| compound | space group | case | functional | remark | result |
|---|---|---|---|---|---|
| monolayer ZrS3 on a Tl(10-10) electrode | - | - | ML-r2SCAN+rVV10 | - | unrelaxed work of separation 0.4 J/m² |
| Nb–N–H glass (68 at.% Nb, 21 at.% N and 11 at.% H, mass density 2.337 g cm⁻³) | - | - | ML-r2SCAN+rVV10 | a learned potential made the glass | Young's modulus 190 GPa |
| CaMg10Al2 | Fmmm | (001) surface | ML-r²SCAN | - | surface energy 0.8 J/m² |
| AgY3SiS7 | P6_3, #173 | - | ML-r²SCAN | - | hole mass 1.4 m_e |
| Mn2B2P4O11(110) surface | P4_2/mbc, #135 | - | ML-r2SCAN+U+rVV10 | - | ionization potential 5.8 eV |
| ScAu in contact with 3C-SiC(110) | - | - | ML-r²SCAN | - | interface energy 1.7 J/m² |
| SrGaAlSe4 | P4/nbm | (100) surface, from the bulk band edges | ML-HSE | - | ionization potential 6.7 eV |
| Sr3CaTa2O9 | C2/m | - | ML-HSE | - | electronic permittivity 3.8 |
| Mg5CoNO10H7F4 | P2_1, #4 | - | ML-r²SCAN | - | estimated band gap 1.6 eV |
| AlMgOx glass (Al:Mg = 74:26) | - | - | ML-r2SCAN+rVV10 | a learned potential made the glass | density 3.1 g/cm³ |
| AcPSe | Pnma, #62 | - | ML-r²SCAN | - | bulk modulus 61 GPa |
| Os in contact with β-Ga2O3(001) | - | - | ML-r²SCAN | - | interface energy 3.4 J/m² |
| monolayer SnS on a Pt3Sn(111) electrode | - | - | ML-r2SCAN+rVV10 | - | unrelaxed work of separation 1.7 J/m² |
| monolayer GeS on a Pb(100) electrode | - | - | ML-r2SCAN+rVV10 | - | unrelaxed work of separation 0.4 J/m² |
| Cu2CdSiS4 | Pmn21 | neutral Si vacancy, Si-rich | ML-r²SCAN | - | defect formation energy 4.6 eV |
| silicon dioxide | Pca2_1, #29 | Zn interstitial (Zn_i) | an ML model of the study of a defect (r2SCAN, against HSE06's band edges) | further charges may be stable | defect's formation energy in mid-gap, under the growth that favours it 2.3 eV |
| Lu7TlSi8O28 | P43212 | - | ML-r²SCAN | - | hole mass 13 m_e |
| a-Ta0.6Tm0.4O2.1/SiGe gate stack | - | - | ML-r2SCAN with hybrid band edges | a learned potential made the glass; this method failed a lab check; 4f levels left out | electron barrier 1.5 eV |
| caesium triborate(101) surface | Pnma, #62 | - | ML-r²SCAN | - | surface energy 0.4 J/m² |
| LaV3O9 | P21/m | interstitial H | ML-DD-RSH-CAM | further charges may be stable | transition level above valence band (+1/0) 2.1 eV |
| tin tellurium oxide glass (Sn0.9Te0.1O2) | - | - | ML-r²SCAN | a learned potential made the glass | static dielectric constant 15 |
| Sn4P4Ir15Pt5(010) surface | Pm, #6 | - | ML-r²SCAN | - | surface energy 1.7 J/m² |
| AuSn(0001) (P6_3/mmc)/Y2BiO2(103) (I4/mmm) interface | - | - | ML-r2SCAN+rVV10 | this method failed a lab check | work of separation 1.2 J/m² |
| BiGeTe4 | Cmc2_1, #36 | neutral vacancy on the Te sublattice (V_Te), Te-rich chemical potentials | ML-r2SCAN+rVV10 | - | defect formation energy 0.5 eV |
| PrSF | P4/nmm | - | ML-HSE | - | electronic permittivity 5.1 |
| CsCu2BO3F2 | R32, #155 | - | ML-r²SCAN | - | static permittivity 6.2 |
| Hg0.125Zn0.375Cd0.5S0.4375Se0.5625/InAs, strained to In0.875Al0.125As (001) | - | - | ML-HSE06+SOC | this method failed a lab check | electron barrier from the first layer into the second -0.3 eV |
| SrGeS2 | Pm, #6 | - | ML-r2SCAN and r2SCAN+rVV10 | - | static permittivity 19 |
| Fe4Al6ScY | F-43m, #216 | - | ML-r²SCAN | - | energy of formation -0.3 eV per atom |
| amorphous Si43Al28Y19C10 oxide | - | - | ML-r2SCAN with HSE06's shift | a learned potential made the glass; this method failed a lab check | estimated Tauc gap 6.4 eV |
| OsBaO3(10-11) surface | P6_3/mmc, #194 | - | ML-r²SCAN | - | adsorption energy of C by r2SCAN 2.5 eV |
| MgAs2N4 | R-3, #148 | - | ML-r²SCAN | without LO-TO splitting | top optical phonon 986 cm⁻¹ |